Surrogate-model predictions (not calculations)

We ran ML-DFT (r2SCAN) on HgBeSiO4 [Cmcm] (temperature: 300) and found that its average lattice thermal conductivity κL at 300 K without isotope scattering (Boltzmann transport equation, r2SCAN) is 7.6 W/mK.

When barium dimolybdate [P-1] (at 300 K) is calculated with ML-DFT (r2SCAN), the monoisotopic lattice thermal conductivity is 1.12 W/mK.

We ran ML-DFT (r2SCAN) on Li12B2Sb3O12F9 [Cc] and found that its average lattice thermal conductivity κL at 300 K without isotope scattering (Boltzmann transport equation, r2SCAN) is 2.74 W/mK.

When LiNdSiO4 [Pbcn] (at 300 K) is calculated with ML-DFT (r2SCAN), the monoisotopic lattice thermal conductivity is 4.6 W/mK.